## monolayer SnS2 on Fe(110)
ML-r²SCAN+rVV10 with HSE06 band edges results
remark: this method failed a lab check
electron barrier: 0.8 eV

## amorphous Al56Hf29La15 oxynitride with 50% N
ML-r²SCAN+rVV10 results
remark: a learned potential made the glass
Young's modulus: 146 GPa

## Fe₃Sn/GaN(10-10) interface
ML-DFT (r2SCAN) results
interface energy: 2.5 J/m²

## NiNa₂Si₄O₁₀ (space group P-1, triclinic), 300 K
ML-r²SCAN+U results
isotopically pure lattice thermal conductivity: 2.1 W/(m K)

## SnAlLiS₄ (space group I-4, tetragonal)
ML-hybrid DFT (HSE06) results
predicted band gap: 3.5 eV

## Rb2Fe3Se4 (space group P-1), interstitial Rb, in the growth that favours it most
ML-r²SCAN+rVV10 with HSE06 band edges results
remark: further charges may be stable
formation energy with Fermi level in mid gap: 2.1 eV

## β-AlGa₀.₇₅In₀.₂₅O₃/β-Al₀.₇₅In₀.₅Ga₀.₇₅O₃ heterostructure on a (001) β-Al₀.₅Ga₁.₅O₃ substrate
an ML model of a dielectric-dependent hybrid + SOC results
remark: this method failed a lab check
hole barrier from the first layer into the second: -0.3 eV

## Immm Nb3B4(001) on Cmc21 Si2N2O(110)
ML-r²SCAN+rVV10 results
remark: this method failed a lab check
work of separation: 2.7 J/m²